Estimated by a model fitted to DFT

Calculations on Pm-3m LaPb3(100) on I41/a SrMoO4(001) with ML-estimated r2SCAN+rVV10 (remark: this method failed a lab check: work of separation) yield a work of interfacial separation of 0.74 J/m2.

Calculations on orthorhombic Cu$_2$CdSiS$_4$(010) covered by cubic LiGa(110) with ML-estimated r2SCAN+rVV10 (remark: this method failed a lab check: work of separation) yield a work of interfacial separation of 0.93 J/m2.

With ML-estimated r2SCAN+rVV10, we obtain for orthorhombic IrGe(101) covered by orthorhombic Co$_2$Si(101) a work of interfacial separation of 4.75 J/m2.

With ML-estimated r2SCAN+rVV10, we obtain for TiSi$_2$(010) (Fddd) covered by cubic ThN(111) a work of interfacial separation of 2.94 J/m2.

Calculations on cubic InP(111)B covered by cubic Ta(111) with ML-estimated r2SCAN+rVV10 (remark: this method failed a lab check: work of separation) yield a work of interfacial separation of 3.83 J/m2.

With ML-estimated r2SCAN+rVV10, we obtain for Pm-3m TaIr3(111) on P63/mmc Ti(10-10) a work of interfacial separation of 5.32 J/m2.

With ML-estimated r2SCAN+rVV10, we obtain for orthorhombic Na$_2$S$_5$(011) covered by orthorhombic Sb$_2$S$_3$(101) a work of interfacial separation of 0.3 J/m2.

Calculations on Fd-3m YPt2(110) on Fm-3m Mg2Si(110) with ML-estimated r2SCAN+rVV10 (remark: this method failed a lab check: work of separation) yield a work of interfacial separation of 2.65 J/m2.

Calculations on hexagonal CrSi$_2$(10$\bar{1}$0) covered by cubic RhSi(100) with ML-estimated r2SCAN+rVV10 (remark: this method failed a lab check: work of separation) yield a work of interfacial separation of 3.1 J/m2.

Calculations on tetragonal Zr$_3$GeO$_8$(101) covered by hexagonal Ti(0001) with ML-estimated r2SCAN+rVV10 (remark: this method failed a lab check: work of separation) yield a work of interfacial separation of 3.63 J/m2.

With ML-estimated r2SCAN+rVV10, we obtain for CuZn(110) on Mo-ended SrMoO3(001) (cubic perovskite structure) (remark: this method has passed no lab check, and failed one on pairs that react) a work of separation (WoS) of 1.58 J/m2.

Calculations on orthorhombic BaSiO$_3$(001) covered by cubic GdSb(100) with ML-estimated r2SCAN+rVV10 (remark: this method failed a lab check: work of separation) yield a work of interfacial separation of 1.02 J/m2.